Estimated by a model fitted to DFT

Calculations on As diffusing interstitially in zircon-type ZrSiO₄ (I4₁/amd, No. 141) (q=+3) with ML-HSE06 hybrid DFT yield a migration barrier of 1.38 eV.

Calculations on the Si-Si pair (Siᵢ–Siᵢ) in c-Si with surrogate HSE06 hybrid DFT (remark: shallow levels aren't counted) yield a charge-state transition level (+1/0) referenced to the VBM of 0.37 eV.